Surrogate-model predictions for real and hypothetical materials

When CdSeTe (Te content 81.25%)/InGaAs (In content 56.25%), (001) orientation, at the in-plane lattice constant of Zn₀.₃₇₅Cd₀.₆₂₅Se is calculated with ML-HSE06 with spin–orbit coupling (remark: this method failed a lab check), the conduction band step from CdSe₀.₁₈₇₅Te₀.₈₁₂₅ to In₀.₅₆₂₅Ga₀.₄₃₇₅As is -0.60 eV.
We ran ML-HSE06 with spin–orbit coupling on SiGe (Ge content 75%)/Pt, (001) orientation, at the in-plane lattice constant of GaP (remark: this method failed a lab check) and found that its conduction band step from Si₀.₂₅Ge₀.₇₅ to Pt is -0.22 eV.
We ran ML-HSE06 with spin–orbit coupling on AlGaAs (Al content 56.25%)/Zn₀.₆₂₅Cd₀.₃₇₅S₀.₈₁₂₅Se₀.₁₈₇₅, (001) orientation, at the in-plane lattice constant of AlAs₀.₈₇₅Sb₀.₁₂₅ (remark: this method failed a lab check) and found that its conduction band step from Al₀.₅₆₂₅Ga₀.₄₃₇₅As to Zn₀.₆₂₅Cd₀.₃₇₅S₀.₈₁₂₅Se₀.₁₈₇₅ is -0.59 eV.
We ran ML-HSE06 with spin–orbit coupling on Zn0.5625Cd0.4375S0.125Se0.875/Al0.9375Ga0.0625As0.1875Sb0.8125 on InP(001) (remark: this method failed a lab check) and found that its conduction band step from Zn₀.₅₆₂₅Cd₀.₄₃₇₅S₀.₁₂₅Se₀.₈₇₅ to Al₀.₉₃₇₅Ga₀.₀₆₂₅As₀.₁₈₇₅Sb₀.₈₁₂₅ is 0.73 eV.
When SiGe (Ge content 84.375%)/Ge, (110) orientation, at the in-plane lattice constant of GaAs is calculated with ML-HSE06 with spin–orbit coupling (remark: this method failed a lab check), the conduction band step from Si₀.₁₅₆₂₅Ge₀.₈₄₃₇₅ to Ge is 0.01 eV.
When InGaP (In content 25%)/InGaN (In content 6.25%), (10−10) orientation, at the in-plane lattice constant of ZnO is calculated with ML-HSE06 with spin–orbit coupling (remark: this method failed a lab check), the conduction band step from In₀.₂₅Ga₀.₇₅P to In₀.₀₆₂₅Ga₀.₉₃₇₅N is -0.19 eV.
When In₀.₆₈₇₅Ga₀.₃₁₂₅As₀.₈₇₅Sb₀.₁₂₅/AlAsSb (Sb content 75%), (001) orientation, at the in-plane lattice constant of In₀.₆₈₇₅Ga₀.₃₁₂₅As is calculated with ML-HSE06 with spin–orbit coupling (remark: this method failed a lab check), the conduction band step from In₀.₆₈₇₅Ga₀.₃₁₂₅As₀.₈₇₅Sb₀.₁₂₅ to AlAs₀.₂₅Sb₀.₇₅ is 1.08 eV.
When GaAs₀.₃₇₅P₀.₅Sb₀.₁₂₅/In₀.₀₆₂₅Al₀.₅₆₂₅Ga₀.₃₇₅As₀.₈₇₅P₀.₁₂₅, (110) orientation, at the in-plane lattice constant of GaAs is calculated with ML-HSE06 with spin–orbit coupling (remark: this method failed a lab check), the conduction band step from GaAs₀.₃₇₅P₀.₅Sb₀.₁₂₅ to In₀.₀₆₂₅Al₀.₅₆₂₅Ga₀.₃₇₅As₀.₈₇₅P₀.₁₂₅ is 0.07 eV.
We ran ML-HSE06 with spin–orbit coupling on In0.8125Ga0.1875As0.875Sb0.125/CdS on InP(001) (remark: this method failed a lab check) and found that its conduction band step from In₀.₈₁₂₅Ga₀.₁₈₇₅As₀.₈₇₅Sb₀.₁₂₅ to CdS is 0.21 eV.
We ran ML-HSE06 with spin–orbit coupling on InAlSb (In content 37.5%)/AlGaSb (Al content 68.75%), (001) orientation, at the in-plane lattice constant of GaSb (remark: this method failed a lab check) and found that its conduction band step from In₀.₃₇₅Al₀.₆₂₅Sb to Al₀.₆₈₇₅Ga₀.₃₁₂₅Sb is 0.02 eV.
We ran ML-HSE06 with spin–orbit coupling on InGaAs (In content 18.75%)/InAsP (P content 75%), (001) orientation, at the in-plane lattice constant of In₀.₃₇₅Ga₀.₆₂₅P (remark: this method failed a lab check) and found that its conduction band step from In₀.₁₈₇₅Ga₀.₈₁₂₅As to InAs₀.₂₅P₀.₇₅ is -0.08 eV.
When MgSe/Zn₀.₃₁₂₅Cd₀.₂₅Mg₀.₄₃₇₅Se, (001) orientation, at the in-plane lattice constant of Zn₀.₁₂₅Cd₀.₈₇₅Se is calculated with ML-HSE06 with spin–orbit coupling (remark: this method failed a lab check), the conduction band step from MgSe to Zn₀.₃₁₂₅Cd₀.₂₅Mg₀.₄₃₇₅Se is -0.56 eV.
When AlGaSb (Al content 56.25%)/AlAs, (001) orientation, at the in-plane lattice constant of InAs is calculated with ML-HSE06 with spin–orbit coupling (remark: this method failed a lab check), the conduction band step from Al₀.₅₆₂₅Ga₀.₄₃₇₅Sb to AlAs is -0.59 eV.
We ran ML-HSE06 with spin–orbit coupling on GaAs0.5Sb0.5/InAs on InP(001) (remark: this method failed a lab check) and found that its conduction band step from GaAs₀.₅Sb₀.₅ to InAs is -0.64 eV.
We ran ML-HSE06 with spin–orbit coupling on InGaSb (In content 68.75%)/InAlSb (In content 43.75%), (001) orientation, at the in-plane lattice constant of GaSb (remark: this method failed a lab check) and found that its conduction band step from In₀.₆₈₇₅Ga₀.₃₁₂₅Sb to In₀.₄₃₇₅Al₀.₅₆₂₅Sb is 0.61 eV.
When ZnCdSe (Zn content 50%)/AlAs, (001) orientation, at the in-plane lattice constant of AlP is calculated with ML-HSE06 with spin–orbit coupling (remark: this method failed a lab check), the conduction band step from Zn₀.₅Cd₀.₅Se to AlAs is 0.30 eV.
We ran ML-HSE06 with spin–orbit coupling on InAlAs (In content 6.25%)/Al₀.₄₃₇₅Ga₀.₅₆₂₅As₀.₈₁₂₅Sb₀.₁₈₇₅, (001) orientation, at the in-plane lattice constant of GaAs (remark: this method failed a lab check) and found that its conduction band step from In₀.₀₆₂₅Al₀.₉₃₇₅As to Al₀.₄₃₇₅Ga₀.₅₆₂₅As₀.₈₁₂₅Sb₀.₁₈₇₅ is 0.23 eV.
We ran ML-HSE06 with spin–orbit coupling on Al0.125Ga0.875As0.625Sb0.375/InP on InP0.9375Sb0.0625(001) (remark: this method failed a lab check) and found that its conduction band step from Al₀.₁₂₅Ga₀.₈₇₅As₀.₆₂₅Sb₀.₃₇₅ to InP is -0.12 eV.
When InAsP (P content 62.5%)/GaSb, (001) orientation, at the in-plane lattice constant of InP is calculated with ML-HSE06 with spin–orbit coupling (remark: this method failed a lab check), the conduction band step from InAs₀.₃₇₅P₀.₆₂₅ to GaSb is 0.74 eV.
We ran ML-HSE06 with spin–orbit coupling on InGaSb (In content 31.25%)/In₀.₄₃₇₅Al₀.₅₆₂₅As₀.₁₂₅Sb₀.₈₇₅, (001) orientation, at the in-plane lattice constant of In₀.₁₈₇₅Al₀.₈₁₂₅Sb (remark: this method failed a lab check) and found that its conduction band step from In₀.₃₁₂₅Ga₀.₆₈₇₅Sb to In₀.₄₃₇₅Al₀.₅₆₂₅As₀.₁₂₅Sb₀.₈₇₅ is 0.51 eV.
When InAlAs (In content 50%)/GaAsSb (Sb content 68.75%), (001) orientation, at the in-plane lattice constant of In₀.₈₇₅Al₀.₁₂₅P is calculated with ML-HSE06 with spin–orbit coupling (remark: this method failed a lab check), the conduction band step from In₀.₅Al₀.₅As to GaAs₀.₃₁₂₅Sb₀.₆₈₇₅ is 0.12 eV.
We ran ML-HSE06 with spin–orbit coupling on ZnSSe (Se content 81.25%)/AlAsP (P content 12.5%), (110) orientation, at the in-plane lattice constant of GaAs (remark: this method failed a lab check) and found that its conduction band step from ZnS₀.₁₈₇₅Se₀.₈₁₂₅ to AlAs₀.₈₇₅P₀.₁₂₅ is 0.16 eV.
When In₀.₃₁₂₅Ga₀.₆₈₇₅As₀.₁₂₅Sb₀.₈₇₅/InAs, (110) orientation, at the in-plane lattice constant of InP is calculated with ML-HSE06 with spin–orbit coupling (remark: this method failed a lab check), the conduction band step from In₀.₃₁₂₅Ga₀.₆₈₇₅As₀.₁₂₅Sb₀.₈₇₅ to InAs is -0.61 eV.
We ran ML-HSE06 with spin–orbit coupling on GaAsP (P content 50%)/AlAs, (001) orientation, at the in-plane lattice constant of InP (remark: this method failed a lab check) and found that its conduction band step from GaAs₀.₅P₀.₅ to AlAs is 0.13 eV.
When GaSb/In₀.₀₆₂₅Ga₀.₉₃₇₅As₀.₃₁₂₅Sb₀.₆₈₇₅, (110) orientation, at the in-plane lattice constant of GaSb is calculated with ML-HSE06 with spin–orbit coupling (remark: this method failed a lab check), the conduction band step from GaSb to In₀.₀₆₂₅Ga₀.₉₃₇₅As₀.₃₁₂₅Sb₀.₆₈₇₅ is -0.47 eV.
When InGaAs (In content 93.75%)/InGaAs (In content 56.25%), (001) orientation, at the in-plane lattice constant of GaSb is calculated with ML-HSE06 with spin–orbit coupling (remark: this method failed a lab check), the conduction band step from In₀.₉₃₇₅Ga₀.₀₆₂₅As to In₀.₅₆₂₅Ga₀.₄₃₇₅As is 0.07 eV.
When AlGaAs (Al content 81.25%)/GeSn (Sn content 6.25%), (001) orientation, at the in-plane lattice constant of Al₀.₂₅Ga₀.₇₅As is calculated with ML-HSE06 with spin–orbit coupling (remark: this method failed a lab check), the conduction band step from Al₀.₈₁₂₅Ga₀.₁₈₇₅As to Ge₀.₉₃₇₅Sn₀.₀₆₂₅ is -0.17 eV.
When InGaSb (In content 31.25%)/InGaSb (In content 56.25%), (001) orientation, at the in-plane lattice constant of In₀.₆₂₅Al₀.₃₇₅Sb is calculated with ML-HSE06 with spin–orbit coupling (remark: this method failed a lab check), the conduction band step from In₀.₃₁₂₅Ga₀.₆₈₇₅Sb to In₀.₅₆₂₅Ga₀.₄₃₇₅Sb is 0.04 eV.
When InAlN (In content 31.25%)/AlGaN (Al content 81.25%), (0001) orientation, at the in-plane lattice constant of In₀.₁₂₅Al₀.₈₇₅N is calculated with ML-HSE06 with spin–orbit coupling (remark: this method failed a lab check), the conduction band step from In₀.₃₁₂₅Al₀.₆₈₇₅N to Al₀.₈₁₂₅Ga₀.₁₈₇₅N is 1.30 eV.
When In₀.₃₁₂₅Al₀.₆₈₇₅As₀.₆₈₇₅Sb₀.₃₁₂₅/In₀.₄₃₇₅Ga₀.₅₆₂₅As₀.₅Sb₀.₅, (001) orientation, at the in-plane lattice constant of InP is calculated with ML-HSE06 with spin–orbit coupling (remark: this method failed a lab check), the conduction band step from In₀.₃₁₂₅Al₀.₆₈₇₅As₀.₆₈₇₅Sb₀.₃₁₂₅ to In₀.₄₃₇₅Ga₀.₅₆₂₅As₀.₅Sb₀.₅ is -0.55 eV.
We ran ML-HSE06 with spin–orbit coupling on In₀.₃₁₂₅Al₀.₅Ga₀.₁₈₇₅As/InP, (001) orientation, at the in-plane lattice constant of InP (remark: this method failed a lab check) and found that its conduction band step from In₀.₃₁₂₅Al₀.₅Ga₀.₁₈₇₅As to InP is -0.25 eV.
We ran ML-HSE06 with spin–orbit coupling on Zn₀.₃₇₅Cd₀.₆₂₅S₀.₀₆₂₅Se₀.₉₃₇₅/SiGe (Ge content 87.5%), (110) orientation, at the in-plane lattice constant of GaAs (remark: this method failed a lab check) and found that its conduction band step from Zn₀.₃₇₅Cd₀.₆₂₅S₀.₀₆₂₅Se₀.₉₃₇₅ to Si₀.₁₂₅Ge₀.₈₇₅ is 0.34 eV.